Predictions of a model fitted to DFT for known or invented materials (not first-principles results):

formula & symmetry & system & method & ionization potential [eV] \\
\hline
AgAl$_{3}$P$_{2}$Se$_{2}$(001) slab & P$\bar{4}$m2 & from the bulk band edges & ML-r2SCAN+rVV10 & 4.92 \\
Sn2TiO4 & R32 & (0001) surface, from the bulk band edges & ML-DFT-HSE06 & 4.92 \\